Formula; Symmetry; Method; Predicted energy band gap [eV]
triclinic C10H12O3N2; #1; ML-r²SCAN+rVV10; 3.50
rhombohedral ScCo3Si7; #167; ML-r²SCAN; 0.00
Ba3GaAlGe2; P-6; ML-r²SCAN; 0.00
tetragonal Bi8Co8S27; #115; ML-r²SCAN; 0.00